Rough figures, taken from calculations and perturbed at random

cubic BN (boron nitride) (F-43m), magnesium-vacancy pair (Mg_B–V_B) by approximate hybrid DFT (HSE06) (remark: Mg_B–v_B can rearrange into a lower defect) => binding energy E_b (Fermi level in the middle of the gap, energy cost of separating the pair) 0.06 eV